Estimates for ideal, clean interfaces

At the ML-r2SCAN+rVV10 level, the Ag(110) [Fm3̄m]/ThTe(110) [Pm3̄m] interface shows a work of separation of 1.63 J/m^2. At the ML-r2SCAN+rVV10 level, the Nb₅Si₃(110) [I4/mcm]/FeNi₃(111) [Pm3̄m] interface shows a work of separation of 3.97 J/m^2.